Estimates for ideal, clean interfaces

Within ML-r2SCAN+rVV10, InI(010)/BaNiO3(11-20) is found to have a work of separation of 0.76 J/m².

Within ML-r2SCAN+rVV10, rhombohedral PdCoO$_{2}$(0001) on scheelite-type ZrGeO$_{4}$(001) (remark: this method failed a lab check: work of separation) is found to have a work of separation of 2.15 J/m².

Within ML-r2SCAN+rVV10, P6222 NbGe2(10-10) on Pm-3m LaPb3(110) is found to have a work of separation of 2.1 J/m².

Within ML-r2SCAN+rVV10, orthorhombic Co$_{2}$Si(100) on orthorhombic ZnSiN$_{2}$(010) (remark: this method failed a lab check: work of separation) is found to have a work of separation of 2.83 J/m².

fcc Cu(111) on tetragonal NbAs(001) was studied in ML-r2SCAN+rVV10, where its work of separation equals 3.92 J/m².

Within ML-r2SCAN+rVV10, Pm-3m LaSn3(100) on Pm-3m Ti3AlC(100) is found to have a work of separation of 2.31 J/m².

Within ML-r2SCAN+rVV10, rhombohedral Ni$_{3}$S$_{2}$(10$\bar{1}$1) on cubic AgCl(110) (remark: this method failed a lab check: work of separation) is found to have a work of separation of 0.91 J/m².

P63/mmc PtSb(10-11) on Fm-3m SrTe(100) was studied in ML-r2SCAN+rVV10 (remark: this method failed a lab check: work of separation), where its work of separation equals 1.01 J/m².

hexagonal NiSb(10$\bar{1}$0) on trigonal GeO$_{2}$(10$\bar{1}$0) was studied in ML-r2SCAN+rVV10 (remark: this method failed a lab check: work of separation), where its work of separation equals 1.34 J/m².

hexagonal Be(0001) on orthorhombic Ba$_{2}$PdF$_{6}$(100) was studied in ML-r2SCAN+rVV10 (remark: this method failed a lab check: work of separation), where its work of separation equals 1.24 J/m².

tetragonal Nb$_{4}$N$_{5}$(100) on orthorhombic Ag$_{2}$GeO$_{3}$(010) was studied in ML-r2SCAN+rVV10 (remark: this method failed a lab check: work of separation), where its work of separation equals 2.54 J/m².

Within ML-r2SCAN+rVV10, hexagonal TiB$_{2}$(0001) on tetragonal AgTcO$_{4}$(101) (remark: this method failed a lab check: work of separation) is found to have a work of separation of 5.13 J/m².